Surrogate-model predictions

rock-salt protactinium nitride (100)/fcc aluminum (110)
functional: surrogate r²SCAN+rVV10
work of separation W_sep: 1.61 J m⁻²

Fm-3m AcH2(110) on Pm-3n Mo3Ge(110)
functional: surrogate r²SCAN+rVV10
work of separation W_sep: 2.57 J m⁻²

orthorhombic Pt3Ge2 (001)/cubic LiZn (111)
functional: surrogate r²SCAN+rVV10
work of separation W_sep: 2.04 J m⁻²

cubic YPd3 (111)/hexagonal hafnium (10-11)
functional: surrogate r²SCAN+rVV10
work of separation W_sep: 3.67 J m⁻²